Machine-learning estimates for materials that may not exist.

- largely disordered Si in contact with HfSiO4, with 2 interfacial O atoms per nm²: ML-r2SCAN meta-GGA (remark: a learned potential made the glass; this method failed a lab check) gate electrode EWF 4.1 eV
- crystalline Hf3Nb in contact with Al2O3: ML-r2SCAN meta-GGA (remark: a learned potential made the glass; this method failed a lab check) gate electrode EWF 3.7 eV
- Cd3Zr in contact with ZrO2: ML-r2SCAN meta-GGA (remark: a learned potential made the glass; this method failed a lab check) gate electrode EWF 3.7 eV
- Bi3V in contact with HfSiO4: ML-r2SCAN meta-GGA (remark: a learned potential made the glass; this method failed a lab check) gate electrode EWF 4.4 eV
- Ta3La in contact with ZrO2: ML-r2SCAN meta-GGA (remark: a learned potential made the glass; this method failed a lab check) gate electrode EWF 3.6 eV
- crystalline AlTc in contact with SiO2: ML-r2SCAN meta-GGA (remark: a learned potential made the glass; this method failed a lab check) gate electrode EWF 4.3 eV
- Sr3Ir in contact with Al2O3, with 2 interfacial O atoms per nm²: ML-r2SCAN meta-GGA (remark: a learned potential made the glass; this method failed a lab check) gate electrode EWF 3.1 eV
- AlCr in contact with SiO2: ML-r2SCAN meta-GGA (remark: a learned potential made the glass; this method failed a lab check) gate electrode EWF 3.9 eV
- crystalline Zr3HfC4 on amorphous Al2O3 with 2 O/nm² between them: ML-r2SCAN meta-GGA (remark: a learned potential made the glass; this method failed a lab check) gate electrode EWF 3.6 eV
- crystalline Cu3ScTl4 in contact with Al2O3, with 4.5 interfacial O atoms per nm²: ML-r2SCAN meta-GGA (remark: a learned potential made the glass; this method failed a lab check) gate electrode EWF 4.5 eV
- Ir3Ca on amorphous HfSiO4: ML-r2SCAN meta-GGA (remark: a learned potential made the glass; this method failed a lab check) gate electrode EWF 3.9 eV
- Pb3Ti in contact with HfO2, with 2 interfacial O atoms per nm²: ML-r2SCAN meta-GGA (remark: a learned potential made the glass; this method failed a lab check) gate electrode EWF 4.0 eV